Machine-learned estimates follow: all values approximate what the named method would give, and none is a calculation or measurement. Some random noise has been added.

The interface segregation energy (referenced to the dopant inside the semiconductor, negative if the best interface site attracts it) that surrogate r2SCAN assigns to the Ga_Si substitutional defect in the interfacial region of Nb3Ge/Si(111) (remark: an idealized interface) is -0.8 eV.
Within the surrogate r2SCAN approximation, the best-site segregation energy (interface minus semiconductor interior) for Ti2Cu3 on Ge(001) with an extra B atom between lattice sites at the interface (remark: an idealized interface) takes the value -3.67 eV.
The predicted dopant segregation energy (best interface site relative to the semiconductor interior, negative if the interface is preferred) for the EuSi2/SiGe(001) interface with substitutional Zn on the Si site (remark: an idealized interface), using surrogate r2SCAN, is about -0.75 eV.
Note on the Co_i defect at the ErS/Si(111) interface (remark: an idealized interface): best-site segregation energy with surrogate r2SCAN is -1.1 eV.
Property: segregation energy (final minus initial energy as the dopant leaves the semiconductor interior for the best interface site); system: In on a host lattice site at the interface between Ti3Rh5 and SiGe(110) (remark: an idealized interface); surrogate r2SCAN value: -1.18 eV.
Surrogate r2SCAN puts the bulk-to-interface transfer energy (dopant energy at the best interface site minus that in the semiconductor) for substitutional S at the interface that Si(110) forms with Ti3Pt5 (remark: an idealized interface) at about -2.3 eV.
Modelling the W_i defect at the boundary between Si(111) and a film of VGe2 (remark: an idealized interface) with surrogate r2SCAN, one finds that the interfacial dopant segregation energy is -2.3 eV.
For the segregation energy (final minus initial energy as the dopant leaves the semiconductor interior for the best interface site) of the Ru interstitial at the interface between amorphous Dy2O3 and SiGe(001) (remark: an idealized interface; a learned potential made the glass), surrogate r2SCAN yields -0.08 eV.
We consider a single Nb interstitial in the interfacial region of Ga/Si(110) (remark: an idealized interface), for which the surrogate r2SCAN interfacial segregation energy is about -3.0 eV.
[surrogate r2SCAN] The dopant segregation energy for one Nb atom in an interstitial position at the Nb3Ge/SiGe(110) interface (remark: an idealized interface) is -1.96 eV.
Going by surrogate r2SCAN, the solute segregation energy (energy with the dopant at its preferred interface site less that with it in the semiconductor) for interstitial H at the interface of Si(001) with an overlayer of alpha-FeSi2 (remark: an idealized interface) should be about -1.7 eV.
Turning to an extra vanadium atom between lattice sites sitting between the TaGe2 film and the Si(110) surface (remark: an idealized interface), the surrogate r2SCAN segregation energy per atom (most stable interface position minus a position inside the semiconductor) amounts to about -2.5 eV.
Note that the surrogate r2SCAN dopant segregation energy (best interface site relative to the semiconductor interior, negative if the interface is preferred) for the NbO/Si(111) interface with the Be_Si substitutional defect (remark: an idealized interface) is -3.0 eV.
Surrogate r2SCAN dopant segregation energy (best interface site relative to the semiconductor interior, negative if the interface is preferred) for one Ni atom in an interstitial position placed at the YTe-on-Si(111) interface (remark: an idealized interface): -0.7 eV.
Method: surrogate r2SCAN; property: segregation energy (negative when the best interface site is more stable than a site inside the semiconductor); structure: a single Pd interstitial at the plane of contact between NbSi2 and SiGe(110) (remark: an idealized interface); value: -1.9 eV.
